Formula  Symmetry  Theory  SOC-induced conduction-band spin splitting [meV]
Li2MgBF7  P2/m  ML-r²SCAN + SOC  0
Ba5Sb3F  I4/mcm  ML-r²SCAN + SOC  0
Si₅F₃ClCuNS  #14  ML-r²SCAN + SOC  0
BaCaPo₂  #166  ML-r²SCAN + SOC  0
C₁₁H₂₁O₂Ta  #2  ML-r²SCAN + SOC  0
BaSr₂SnBr₈  #10  ML-r²SCAN + SOC  0
Ca3In2As4  C2/c  ML-r²SCAN + SOC  0
K2TlBr3  Immm  ML-r²SCAN + SOC  0